Surrogate-model predictions

| crystal | method | remark | work of separation [J/m2] |
|---|---|---|---|
| Imm2 Cu2SnTe3(121) on I4/mmm TiAl3(112) | ML-predicted r2SCAN+rVV10 | - | 1.48 |
| cubic LaS (100)/cubic BaZrO₃ (100) interface | ML-predicted r2SCAN+rVV10 | this method failed a lab check: work of separation | 1.7 |
| Fm-3m ScSe(100) on Cmcm ZrSi2(001) | ML-predicted r2SCAN+rVV10 | - | 1.74 |
| P4/mmm FePt(100) on Pmc21 AlGaN2(010) [wurtzite (10-10)] | ML-predicted r2SCAN+rVV10 | this method failed a lab check: work of separation | 2.15 |
| Pnnm Bi2O2S(110) on Fdd2 Au2O3(100) | ML-predicted r2SCAN+rVV10 | - | 2.29 |
| NaTl-type LiGa (100)/rhombohedral Zr₃O (112̄3) interface | ML-predicted r2SCAN+rVV10 | - | 2.61 |
| La(001) on IrO2(110) (rutile structure) | ML-predicted r2SCAN+rVV10 | this method has passed no lab check, and failed one on pairs that react | 5.18 |
| orthorhombic Cr₃C₂ (001)/orthorhombic PdSi (111) interface | ML-predicted r2SCAN+rVV10 | - | 3.89 |
| P-62m Pd2Si(10-10) on P63mc CdSe(10-10) | ML-predicted r2SCAN+rVV10 | this method failed a lab check: work of separation | 1.13 |
| hexagonal Re (101̄0)/rutile IrO₂ (110) interface | ML-predicted r2SCAN+rVV10 | - | 3.59 |
| layered antiperovskite Na₄OI₂ (001)/tetragonal SnF₄ (001) interface | ML-predicted r2SCAN+rVV10 | - | 0.2 |
| P4/mbm Nb3Si2(111) on Im-3m W(110) | ML-predicted r2SCAN+rVV10 | - | 4.67 |
| hexagonal TiB₂ (101̄1)/tetragonal CdZnTe₂ (001) [zincblende (100)] interface | ML-predicted r2SCAN+rVV10 | this method failed a lab check: work of separation | 1.01 |
| hexagonal Zr₅Si₃ (0001)/cubic AlAs (111)B interface | ML-predicted r2SCAN+rVV10 | this method failed a lab check: work of separation | 2.62 |
| orthorhombic BaZnOS (010)/monoclinic ZrSe₃ (001) interface | ML-predicted r2SCAN+rVV10 | - | 0.27 |
| cubic Mo₃Si (100)/hexagonal Pt₂Ge (101̄1) interface | ML-predicted r2SCAN+rVV10 | - | 4.18 |
| cubic FeCo (110)/L12 ScRh₃ (100) interface | ML-predicted r2SCAN+rVV10 | - | 4.44 |
| Cmcm SrSn(010) on P4/mmm PdHg(110) | ML-predicted r2SCAN+rVV10 | - | 1.26 |
| hexagonal LaCu₂ (101̄1)/monoclinic Nb₆C₅ (110) interface | ML-predicted r2SCAN+rVV10 | - | 2.9 |
| Rh (001) bonded to Ta-terminated tungsten carbide-structured TaN (0001) | ML-predicted r2SCAN+rVV10 | this method has passed no lab check, and failed one on pairs that react | 7.01 |
| Fm-3m LiI(100) on P63mc InN(11-20) | ML-predicted r2SCAN+rVV10 | - | 1.18 |
| trigonal Zr₅Te₆ (101̄0)/orthorhombic PtSi (100) interface | ML-predicted r2SCAN+rVV10 | - | 1.63 |
| I-42m V3S(110) on P63/mmc Hf(10-10) | ML-predicted r2SCAN+rVV10 | - | 3.77 |
| Fd-3m C(100) on Fdd2 Sr3P4(110) | ML-predicted r2SCAN+rVV10 | - | 2.25 |
| hexagonal Zr₅Al₃C (0001)/trigonal CaMg₂Bi₂ (0001) interface | ML-predicted r2SCAN+rVV10 | this method failed a lab check: work of separation | 2.46 |
| Fm-3m InTe(100) on Fm-3m Pd(100) | ML-predicted r2SCAN+rVV10 | - | 2.36 |
| hexagonal MoC (101̄0)/cubic ScAuSn (100) interface | ML-predicted r2SCAN+rVV10 | this method failed a lab check: work of separation | 2.48 |
| Cmcm YGe3(010) on F-43m GaP(100) | ML-predicted r2SCAN+rVV10 | this method failed a lab check: work of separation | 2.54 |
| orthorhombic MgTe₂O₅ (110)/tetragonal Zr₃GeO₈ (101) interface | ML-predicted r2SCAN+rVV10 | - | 1.01 |
| C2/m Nb6C5(11-1) on Fm-3m Au(110) | ML-predicted r2SCAN+rVV10 | - | 3.06 |
| tetragonal Sn (110)/monoclinic Ta₆S (001) interface | ML-predicted r2SCAN+rVV10 | - | 3.49 |
| P63/mmc Sr(0001) on C2/c MgGeO3(110) | ML-predicted r2SCAN+rVV10 | this method failed a lab check: work of separation | 0.95 |